Surrogate-model predictions

When a film of I4/mmm TiH2(112) on Cmce KO(010) is calculated with ML-r2SCAN+rVV10 (remark: this method failed a lab check: work of separation), the work of separation is 1.7 J/m².